Estimated by a model fitted to DFT

Compound & Functional & Remark & Work of separation W$_{sep}$ [J/m²] \\
\hline
Fm$\bar{3}$m Co(100) grown on P4/mmm MnAl(001) & estimated r²SCAN+rVV10 & - & 4.52 \\
Cmcm Hf$_{3}$AlN(010) grown on P$\bar{4}$3m Cu$_{3}$TaSe$_{4}$(110) & estimated r²SCAN+rVV10 & this method failed a lab check: work of separation & 2.59 \\
Fm$\bar{3}$m NdSe(100) grown on P$\bar{6}$m2 MoC(10$\bar{1}$0) & estimated r²SCAN+rVV10 & - & 2.46 \\
Fm$\bar{3}$m AgBr(100) grown on Pnma LaInO$_{3}$(001) & estimated r²SCAN+rVV10 & - & 0.77 \\
Li(110) on berlinite-structured AlPO$_{4}$(10$\bar{1}$2) & estimated r²SCAN+rVV10 & this method failed a lab check: a work of adhesion's change between two substrates & 1.78 \\
Ga(010) on V-terminated 211 MAX-structured V$_{2}$AlC(0001) & estimated r²SCAN+rVV10 & this method has passed no lab check, and failed one on pairs that react & 3.62 \\
Pnnm PtGe$_{2}$(110) grown on Cmcm YGe$_{3}$(001) & estimated r²SCAN+rVV10 & - & 1.56 \\
Pm$\bar{3}$n Mo$_{3}$Ga(110) grown on Pnna GeAsSe(001) & estimated r²SCAN+rVV10 & this method failed a lab check: work of separation & 2.59 \\